Surrogate-model predictions

With ML-estimated r²SCAN+rVV10, we obtain for Im-3m Mo(100) on P63/mmc V2AlC(0001) a work of separation per unit area of 4.97 J m⁻².
Calculations on Mg2Sn(110) covered by Mg(0001) with ML-estimated r²SCAN+rVV10 (remark: this method failed a lab check: work of separation) yield a work of separation per unit area of 1.02 J m⁻².